# Surrogate-model predictions for known or invented materials (not simulated directly)

Q: What does ML-DFT (r2SCAN) give for BaSr3Ca3BeO12 (P21)?
A: The density is 4.4 g/cm³.

Q: What does ML-r2SCAN+rVV10 give for K2TeSe2 (Cmc21) (at 300 K)?
A: The four phonon percent of heat carrying phonons scattering is 11.

Task: estimate the ML-DFT (r2SCAN) result for the iridium silicide Ir3Si (Cmcm).
Answer: reflectance (550 nm) 58 %

Q: What does ML-r2SCAN+rVV10 give for amorphous In0.78P0.16Si0.06Ox (remark: a learned potential made the glass)?
A: The mean coordination of the cations is 5.3.

Q: What does ML-r2SCAN+rVV10, against HSE06's band edges give for H at an interstitial site (H_i) in silver beryllium gallium telluride AgBeGaTe3 (Cm)?
A: The defect's deepest level, from the nearer band edge is 0.36 eV.

Q: What does ML-r2SCAN+rVV10 and r2SCAN give for BaSr2Ca3Hg3Sb6 (P21)?
A: The hole polaron mass is 0.24 m_e.

Q: What does ML-DFT (r2SCAN) give for the cesium mercury tin selenide Cs2HgSnSe4 (I-42m)?
A: The isochoric specific heat at 298 K is 0.22 J/(g K).

Q: What does ML-DFT (r2SCAN) give for Fe3Cu2Au (P4mm)?
A: The states at Fermi level is 0.50 per eV per atom.

Q: What does ML-DFT (r2SCAN) give for MgReN3 (Aem2)?
A: The cohesive energy is 5.1 eV/atom.

Q: What does ML-r2SCAN+U give for Na3Ca4VFe3F22 (C2/c) (at 300 K)?
A: The frequency below which heat is carried (50%) is 52 cm-1.

Q: What does ML-DFT (r2SCAN) give for the magnesium gallium titanium oxide MgGa2TiO6 (R3)?
A: The size of hydrostatic d is 1.8 pC/N.

Q: What does ML-DFT (r2SCAN) give for PrZr6Zn12Ru3Au9 (Pmma)?
A: The interband ε2 (5 eV) is 9.

Q: What does ML-DFT (r2SCAN) give for the scandium chromium iridium telluride ScCr6IrTe12 (P2/m)?
A: The resistivity times mean free path along worst axis is 97 ×10⁻¹⁶ Ω m².

Q: What does ML-DFT (r2SCAN) give for the (01-15) surface of cobalt silver sulfide CoAgS2 (R-3m)?
A: The filled surface states above valence top is 0.28 eV.

Task: estimate the ML-DFT (r2SCAN) result for intermetallic ZrNb2Co6 (C222).
Answer: elastic constant (C66) 76 GPa

Q: What does ML-DFT (r2SCAN) give for Ti4GaSi4Sb3 (P4/n)?
A: The net moment is 0.00 μB per atom.

Q: What does ML-DFT (r2SCAN) give for Ho2Si2O7 (Pnma)?
A: The elastic constant (C66) is 66 GPa.

Q: What does ML-GW (G0W0@HSE06) give for Ag2GeSe2S (P-1)?
A: The estimated least direct gap with spin-orbit coupling is 1.7 eV.

Q: What does ML-HSE06 + spin-orbit coupling give for the interface of In0.375Ga0.625As with Cd0.875Mg0.125S0.8125Te0.1875 on InP(001)?
A: The estimated second layer's gap is 1.7 eV.

Task: estimate the ML-DFT (r2SCAN) result for SrAg2GeSeO3 (P1).
Answer: ionic permittivity 8

Task: estimate the ML-r2SCAN shifted to the HSE06 gap result for C4H6N4O4 (P-1).
Answer: birefringence at 589 nm 0.6

Task: estimate the ML-DFT (r2SCAN) result for Zr6Mn6Cu4Pb3C6 (I4mm).
Answer: bulk over shear modulus 1.7

Task: estimate the ML-DFT (r2SCAN) result for the strontium zirconium titanium oxide Sr2ZrTiO6 (P4mm).
Answer: mean sound speed 4.7 km/s

Task: estimate the ML-r2SCAN+rVV10 shifted to the HSE06 gap result for C13H21BrGa2O (P-1).
Answer: estimated onset above band gap 0.07 eV

Q: What does ML-r2SCAN+U+rVV10 give for CsRbMn2Cl6 (C2/c)?
A: The distance to the next valence band of its spin is 0.01 eV.

Q: What does ML-r2SCAN+rVV10 give for the scandium rhodium carbide ScRh3C (Pm-3m)?
A: The states at Fermi level is 0.08 per eV per atom.

Task: estimate the ML-DFT (r2SCAN) result for AuAlWO6 (P2/c).
Answer: strongest infrared line's intensity 1881 km/mol

Task: estimate the ML-r2SCAN+rVV10 result for KInGe2Te6 (P-1).
Answer: cohesive energy 3.0 eV/atom

Q: What does ML-r2SCAN+rVV10 give for the potassium indium tin antimonide K3InSn2Sb4 (P312)?
A: The volume is 36 Å³ per atom.

Q: What does ML-GW (G0W0@r2SCAN) give for La3AgSiS7 (P63)?
A: The estimated least direct gap is 3.4 eV.

Task: estimate the ML-DFT (r2SCAN) result for intermetallic La8AgGa2 (Immm).
Answer: reflectance (650 nm) 67 %

Q: What does ML-DFT (r2SCAN) give for Ti3CuAg4 (I4/mmm)?
A: The interband ε2 (2 eV) is 16.